* Os(10-10)/cubic SrZrO3(110) junction: ML-r2SCAN+rVV10 (remark: this method failed a lab check) ideal work of separation (W_sep) 1.94 J m-2
* Li2S(111)/BaSrTi2O6(110) [perovskite (100)] heterojunction: ML-r2SCAN+rVV10 with HSE06 band edges ΔE_v (film relative to the substrate) 1.41 eV
* Nb-Rh-Au compound NbRh2Au (Pmmn), (001)-oriented surface: ML-r²SCAN electron work function 4.89 eV
* VSi2 deposited on AlAs(001): ML-r²SCAN interfacial energy 1.88 J m-2
* CaNiSnO(PO4)2 (Pnma): ML-r2SCAN+U electron effective mass m* 0.56 m0
* sodium thallium platinum selenide (NaTl7Pt16Se24) (P-3m1): ML-r²SCAN electron effective mass m* 0.46 m0
* chromium nickel boride (Cr3NiB6) (Amm2): ML-r²SCAN resistivity ρ at 300 K 35.2 μΩ cm
* amorphous Ga0.6Si0.4N1.13/GaN: ML-r2SCAN with hybrid band edges (remark: a learned potential made the glass; this method failed a lab check) CBO (insulator minus the semiconductor) 0.85 eV